Machine-learning estimates, not calculations

Crystal	Functional	Remark	Work of separation [J/m²]
cubic La(100) on top of PdAs2(100)	ML-predicted r2SCAN+rVV10	-	2.78
HfS2(0001) on top of BaHBr(001)	ML-predicted r2SCAN+rVV10	-	0.27
Pt(111) on Co-ended CoSi(111) (FeSi structure)	ML-predicted r2SCAN+rVV10	this method has passed no lab check, and failed one on pairs that react	3.84
P42/mnm CrO2(101) on P-3m1 Nd2O2Se(0001)	ML-predicted r2SCAN+rVV10	this method failed a lab check: work of separation	1.68